Estimated by a model fitted to DFT

{"formula": "HfZrO4", "sg": "Pc", "case": "Ti_Hf-Cu_i complex, an ordered alloy", "xc": "ML-estimated HSE06", "remark": "shallow levels aren't counted", "energy of the 0/-1 transition below the conduction band bottom [eV]": 0.71}
{"formula": "θ-Al2O3", "sg": "C2/m", "case": "first-neighbour pair formed by the F_i defect and Sn substituting for Al", "xc": "ML-predicted HSE06", "remark": "shallow levels aren't counted", "energy of the 0/-2 transition below the conduction band bottom [eV]": 1}